Values estimated by a neural network (not simulated directly)

| crystal | space group | case | method | remark | result |
|---|---|---|---|---|---|
| Ac$_2$Lu$_2$MgZnO$_8$ | Fd$\bar{3}$m, No. 227 | Ac-site Dy | ML-r²SCAN with HSE06 band edges | further charges may be stable; 4f levels left out | charge-state transition level (0/1+) referenced to the VBM 0.6 eV |
| BaSr3Hf8O24 | P-42m | - | ML-HSE | - | high-frequency dielectric constant ε$_∞$ 3.7 |